# Values estimated by a neural network

ML-GW (G₀W₀@HSE06) run on Rb6SnHgSbP10 (Cc) finished: estimated energy band gap = 2.05 eV
ML-HSE06 run on AgSc16Ta15N48 (P1) finished: estimated energy band gap = 1.19 eV
ML-HSE06 run on β-dipotassium sulfate finished: estimated energy band gap = 7.46 eV
ML-PBE0 run on Cd8NiSc15O32 (C2/m) finished: estimated energy band gap = 3.42 eV
ML-HSE06 run on Ni9Cd3TeSb3Se12S (R3) finished: estimated energy band gap = 0.27 eV
ML-HSE06 run on PIn2 (Fd-3m) finished: estimated energy band gap = 0.00 eV
ML-HSE06 run on Ba4Zr3O10 (Fmm2) finished: estimated energy band gap = 4.85 eV
ML-HSE06 run on Ga7S10 (R32) finished: estimated energy band gap = 3.30 eV
ML-DD-r2SCANH run on Mg3Sc3ReTc2N12 (P21/c) finished: estimated energy band gap = 1.88 eV
ML-HSE06 run on Hg12H14N2O4SZn (P-1) finished: estimated energy band gap = 1.15 eV
ML-DD-RSH-CAM with spin-orbit coupling run on lanthanum heptatantalate (P-6c2) finished: estimated energy band gap = 5.61 eV
ML-HSE06 run on cubic perovskite barium zirconium trisulfide finished: estimated energy band gap = 1.26 eV
ML-HSE06 run on GdLuAl2O6 (Pmn21) finished: estimated energy band gap = 7.06 eV
ML-DD-r2SCANH with spin-orbit coupling run on YInN2 (Pnma) finished: estimated energy band gap = 2.05 eV
ML-HSE06 run on Cs2Na3Ga6Te18Pt4Au3 (P-1) finished: estimated energy band gap = 1.08 eV
ML-DD-RSH-CAM run on Rb2Na4Be2O5 (P-1) finished: estimated energy band gap = 6.49 eV
ML-GW (G₀W₀@r2SCAN) run on K2MnO4 (Pnma) finished: estimated energy band gap = 2.19 eV
ML-HSE06 run on Zr5I4Br5Cl6 (P21) finished: estimated energy band gap = 0.97 eV
ML-HSE06 run on AgCuGaF6 (C2/c) finished: estimated energy band gap = 3.35 eV
ML-HSE06 run on K2CaThS4 (P2/m) finished: estimated energy band gap = 3.36 eV
ML-DD-RSH-CAM with spin-orbit coupling run on GaAgTeSe (P21/c) finished: estimated energy band gap = 1.70 eV
ML-HSE06 run on Na2Nb3Cl9 (C2/m) finished: estimated energy band gap = 1.65 eV
ML-HSE06 run on NbInSn2Bi2 (Pmm2) finished: estimated energy band gap = 0.00 eV
ML-GW (G₀W₀@r2SCAN) run on Ag2ZnSiS4 (Pmn21) finished: estimated energy band gap = 2.70 eV
ML-HSE06 run on CsPd3S4 (P6/mmm) finished: estimated energy band gap = 0.52 eV
ML-HSE06 run on RbInSnO4 (P4122) finished: estimated energy band gap = 3.55 eV
ML-G0W0 with spin-orbit coupling run on BiRuSe (P21/c) finished: estimated energy band gap = 0.63 eV
ML-HSE06 run on Hf2TiN4 (I-42d) finished: estimated energy band gap = 1.48 eV
ML-HSE06 run on ordered AgSe0.25S0.75 (P63mc) finished: estimated energy band gap = 0.00 eV
ML-HSE06 run on C10H18N8O2 (C2/c) finished: estimated energy band gap = 4.98 eV
ML-HSE06 run on CsLi3GdIn3HgTe9 (P-1) finished: estimated energy band gap = 1.88 eV
ML-HSE06 run on CrVO2Cl2 (Pmm2) finished: estimated energy band gap = 2.73 eV